## AlBr₃ homobilayer
ML-r2SCAN+rVV10 results
remark: this method failed a lab check
work of separation: 0.166 J/m2

## bilayer WSe2
ML-r2SCAN+rVV10 results
remark: this method failed a lab check
work of separation: 0.350 J/m2

## bilayer Ca2Tl2Se5
ML-r2SCAN+rVV10 results
remark: this method failed a lab check
work of separation: 0.291 J/m2

## bilayer CrAgSn2Se6
ML-r2SCAN+rVV10 results
remark: this method failed a lab check
work of separation: 0.297 J/m2